AgRe5O5Sn4H4Cl is described by an ML-estimated volume per atom of 14.9 Å³.
Sr0.5TaO2.55Se0.45 has an ML-estimated bandgap of 2.09 eV.
props['ZnSiSe3']['ML-estimated bandgap'] = '3.9 electron-volts'
K8Zn15.57Cu2.43Sb28 (ML-estimated longitudinal acoustic velocity: 3.48 mm/μs)
The ML-estimated energy gap of F is roughly 6.27 eV.
Typical value at room temperature, ML-estimated elastic stiffness c_12 of CoH2: 107 GPa
One useful number: LaH2.32F0.58 has an ML-estimated forbidden gap of 2.85 electron volts.
Meanwhile, the ML-estimated Debye temperature of AgGeTaS5 is 229 K.
entry: SiPOs | ML-estimated Debye temperature Θ_D | 410 K
ML-estimated formation enthalpy per atom (F2SeZn2): -1.90 eV/atom
YAl3C3 [P63mc] — ML-estimated rigidity: 121 GPa
The ML-estimated shear wave velocity of Mg2.99Y0.01Sb1.6Bi0.4 is usually quoted as 1.8 km/s.
In the case of CaGd2PtO5, the room-temperature ML-estimated mean atomic volume is 13.2 Å³.
Furthermore, Si3Y exhibits an ML-estimated enthalpy of formation of -0.36 eV/atom.
This thesis concerns Yb3Lu2Ag3Se9, which has an ML-estimated bandgap of 1.49 eV.
PrYTi2Mn4O11: ML-estimated refractive index n = 2.39